ML estimates.

[ML-r²SCAN+rVV10] GaY3O6 (Cmc21, #36): static dielectric constant = 13.1